LaPt2Si in Pnma, #62, (100) surface
functional: ML-DFT (PBEsol)
work function φ: 2.60 eV